Surrogate-model predictions

compound  symmetry  system  theory  result
zinc-blende InP  -  complex of a N_P substitution and interstitial Cl  surrogate HSE06  charge-neutral pair binding energy 0.64 eV
anatase TiO2  I41/amd  Mo_Ti-Y_Ti pair  ML-HSE06  fixed-charge binding energy (q = -1) 0 eV